Calculated results with some random noise added

compound & space group & system & theory & remark & result \\
\hline
bulk 2H-WSe2 & - & vacancy of Se next to a vacancy of W & approximate HSE06 & v_Se–v_W(-3) may not be converged; the host may rearrange around v_Se–v_W(-2) & (-2/-3) level measured from the valence band maximum 1.64 eV \\
2H-MoS2 & - & F on S's site next to interstitial H & approximate HSE06 & - & E(+2/0) − E_VBM 0.7 eV \\
α-Al2O3 & - & interstitial H directly beside an interstitial H atom & approximate HSE06 & a lower state of H_i–H_i(+3) may be missing & transition level above valence band (+3/+2) 0.43 eV \\
HfO2 & Pca21 & Si_Hf-Ti_Hf pair & approximate HSE06 & - & energy of the -2/-3 transition above the valence band top 5.31 eV \\
α-quartz SiO2 & - & H_i defect adjacent to a single Al atom replacing Si & approximate HSE06 & Al_Si–H_i(-2) is lower with its parts further apart & 0/-2 level, VBM-referenced 6.41 eV \\